Estimated by a model fitted to DFT

Crystal, Method, Remark, Work of separation W_sep [J m⁻²]
CoB(210) on ZnSb(100), ML-estimated r²SCAN+rVV10, this method failed a lab check: work of separation, 1.87
ScAlO₃(100) on KTaO₃(110), ML-estimated r²SCAN+rVV10, -, 1.6